Estimated by a model fitted to DFT

At the estimated HSE level, a defect pair of magnesium replacing gallium and the manganese interstitial in gallium monoarsenide shows an E_bind ((Mg_{Ga}-Mn_{i})^{+} formed from Mg_{Ga}^{-} + Mn_{i}^{2+}, energy cost of separating the pair) of 0.87 eV.
At the estimated HSE level, a defect pair of copper replacing aluminum and gallium replacing aluminum in theta-aluminium oxide (remark: shallow levels aren't counted) shows an acceptor level (0/-) above E_v of 1.56 eV.
According to ML-estimated HSE, a defect pair of cadmium replacing hafnium and yttrium replacing hafnium in o-hafnium dioxide (space group Pca21) (remark: shallow levels aren't counted) has an acceptor level (0/-) above E_v of 0.87 eV.
At the estimated HSE level, the aluminum–vacancy pair in elemental silicon shows an E_bind ((Al_{Si}-V_{Si})^{-} formed from Al_{Si}^{-} + V_{Si}^{0}, energy cost of separating the pair) of 1.2 eV.
According to ML-estimated HSE, a defect pair of gallium replacing silicon and the nitrogen interstitial in 4H-carborundum (remark: shallow levels aren't counted) has a donor level (+/0) above E_v of 0.53 eV.
At the ML-predicted r²SCAN level, the fluorine–vacancy pair moving on the germanium sublattice in germanium (+1 charge state) shows a migration barrier of 1.66 eV.
At the ML-predicted HSE level, a defect pair of sulfur replacing oxygen and tellurium replacing oxygen in low quartz (silicon(IV) oxide) shows an E_bind ((S_{O}-Te_{O})^{-} formed from S_{O}^{0} + Te_{O}^{-}, energy cost of separating the pair) of 0.69 eV.
At the surrogate HSE level, a defect pair of the lithium interstitial and the manganese interstitial in aluminium nitride (remark: shallow levels aren't counted) shows a transition level (4+/3+) above E_v of 0.36 eV.